| Formula | Space group | Functional | Electronic polarisability [Å³ per formula unit] |
|---|---|---|---|
| Cs2InSb2 | Cmcm, orthorhombic | ML-DFT-HSE06 | 35.8 |
| Lu2S4Sr | Cmcm, orthorhombic | ML-r2SCAN and r2SCAN+rVV10 | 24.5 |
| BaO8P2Si | C2/m, monoclinic | ML-DFT-HSE06 | 12.6 |
| O6Si2SnSr | Cmcm, orthorhombic | ML-DFT-HSE06 | 14.1 |
| Ca2Ga2S2Se3 | P-3m1, trigonal | ML-r2SCAN and r2SCAN+rVV10 | 31.7 |
| Ag2AlGaS4 | I-4 | ML-DFT-r2SCAN | 24.7 |
| F6GaMo | Fm-3m, cubic | ML-DFT-HSE06 | 8.3 |
| Ag2FeInS4 | C2/m, monoclinic | ML-DFT-HSE06 | 28.6 |